| Formula | Symmetry | Case | Theory | Remark | Ionization energy [eV] |
|---|---|---|---|---|---|
| (001) Ba$_3$Tb$_2$O$_5$I$_2$ surface | Cmcm, #63 | from the bulk band edges | ML-HSE06 | 4f levels left out | 6.50 |